Estimates for ideal, clean interfaces

Q: What does ML-estimated r2SCAN+rVV10 give for P-3m1 La2O2S(01-11) on Fm-3m RbF(100)?
A: The work of separation is 0.51 J/m².

Q: What does ML-estimated r2SCAN+rVV10 give for a Be(10-10)/FePt(100) stack?
A: The work of separation is 5.23 J/m².

Task: estimate the ML-estimated r2SCAN+rVV10 result for a ZrGe(110)/MnPt(110) stack.
Answer: work of separation 2.88 J/m²

Task: estimate the ML-estimated r2SCAN+rVV10 result for a V2C(110)/hexagonal C(0001) stack.
Answer: work of separation 1.46 J/m²

Q: What does ML-estimated r2SCAN+rVV10 give for P42/mnm CoGa3(111) on R-3m Sb2Te3(0001) (remark: this method failed a lab check: work of separation)?
A: The work of separation is 0.72 J/m².

Task: estimate the ML-estimated r2SCAN+rVV10 result for I4/mmm Gd2BiO2(101) on C2/c BiO2(100) (remark: this method failed a lab check: work of separation).
Answer: work of separation 2.78 J/m²

Q: What does ML-estimated r2SCAN+rVV10 give for a NbSe2(0001)/Y2BiO2(103) stack?
A: The work of separation is 0.95 J/m².

Q: What does ML-estimated r2SCAN+rVV10 give for Pm-3m CuAu3(111) on Fm-3m Fe3Al(100)?
A: The work of separation is 3.28 J/m².

Task: estimate the ML-estimated r2SCAN+rVV10 result for Pmn21 Ag3PS4(010) on R-3m Bi2Te2Se(0001).
Answer: work of separation 0.28 J/m²

Q: What does ML-estimated r2SCAN+rVV10 give for an Y4C5(100)/PtSi(100) stack?
A: The work of separation is 2.53 J/m².

Q: What does ML-estimated r2SCAN+rVV10 give for a RuAl(110)/SrS2(112) stack (remark: this method failed a lab check: work of separation)?
A: The work of separation is 2.15 J/m².

Task: estimate the ML-estimated r2SCAN+rVV10 result for I4/mcm Ta2Ni(110) on P63/mmc BN(0001) (remark: this method failed a lab check: work of separation).
Answer: work of separation 1.22 J/m²

Q: What does ML-estimated r2SCAN+rVV10 give for a Sr2Ru3O10(10-1)/MoN(10-10) stack?
A: The work of separation is 3.66 J/m².

Task: estimate the ML-estimated r2SCAN+rVV10 result for a Ta(110)/Mo3Ge(111) stack.
Answer: work of separation 4.66 J/m²

Q: What does ML-estimated r2SCAN+rVV10 give for a SrAg5(0001)/YB6(111) stack?
A: The work of separation is 1.56 J/m².

Task: estimate the ML-estimated r2SCAN+rVV10 result for a Ti2O(0001)/NiSb(10-10) stack.
Answer: work of separation 2.96 J/m²

Q: What does ML-estimated r2SCAN+rVV10 give for a KBr(100)/NaBr(100) stack?
A: The work of separation is 0.18 J/m².

Task: estimate the ML-estimated r2SCAN+rVV10 result for a FeRh(110)/ε-GaSe(0001) stack (remark: this method failed a lab check: work of separation).
Answer: work of separation 0.63 J/m²

Task: estimate the ML-estimated r2SCAN+rVV10 result for a CoSi2(111)/MoSe2(0001) stack (remark: this method failed a lab check: work of separation).
Answer: work of separation 0.46 J/m²

Q: What does ML-estimated r2SCAN+rVV10 give for Pm-3m TmMg(100) on R-3c Al2O3(11-23) (remark: this method failed a lab check: work of separation)?
A: The work of separation is 2.47 J/m².

Q: What does ML-estimated r2SCAN+rVV10 give for a Nb2GaC(0001)/Ge(111) stack (remark: this method failed a lab check: work of separation)?
A: The work of separation is 3.37 J/m².

Q: What does ML-estimated r2SCAN+rVV10 give for a Ga(111)/FeNi3(111) stack?
A: The work of separation is 3.31 J/m².

Task: estimate the ML-estimated r2SCAN+rVV10 result for an YGe(001)/CoAl(110) stack.
Answer: work of separation 2.59 J/m²

Task: estimate the ML-estimated r2SCAN+rVV10 result for a SrTl(110)/PtIn2(111) stack.
Answer: work of separation 1.48 J/m²

Q: What does ML-estimated r2SCAN+rVV10 give for a Cu3Au(100)/Cu2HgGeS4(001) stack (remark: this method failed a lab check: work of separation)?
A: The work of separation is 1.47 J/m².

Q: What does ML-estimated r2SCAN+rVV10 give for an Ag3Sn(001)/BaCu2S2(001) stack (remark: this method failed a lab check: work of separation)?
A: The work of separation is 1.2 J/m².

Task: estimate the ML-estimated r2SCAN+rVV10 result for a WSi2(101)/Ag(111) stack.
Answer: work of separation 2.28 J/m²

Q: What does ML-estimated r2SCAN+rVV10 give for a Pd4S(001)/Nb3Te(100) stack?
A: The work of separation is 4.7 J/m².

Task: estimate the ML-estimated r2SCAN+rVV10 result for a Sc2C(0001)/V3Ge(111) stack.
Answer: work of separation 3.01 J/m²

Task: estimate the ML-estimated r2SCAN+rVV10 result for a SrHg(100)/Zr5Si3(10-10) stack.
Answer: work of separation 2.2 J/m²

Q: What does ML-estimated r2SCAN+rVV10 give for a Sr4P2O(101)/Ba2PCl(01-12) stack?
A: The work of separation is 0.97 J/m².

Task: estimate the ML-estimated r2SCAN+rVV10 result for a Ru7B3(10-10)/TlF3(101) stack (remark: this method failed a lab check: work of separation).
Answer: work of separation 2.62 J/m²